ML-r2SCAN gives TiTaWNi (space group I-4m2) a plasma frequency of 4.32 eV.